crystal & space group & functional & remark & result \\
\hline
non-crystalline GaSe$_2$S & - & ML-r2SCAN+rVV10 & a learned potential made the glass & ΔE$_{form}$ -0.3 eV/atom \\
NiGeO$_3$ & P2$_1$/m, no. 11 & ML-HSE06, on the structure from r2SCAN+U+rVV10 & - & optical dielectric constant ε$_∞$ calculated with HSE06 3.6 \\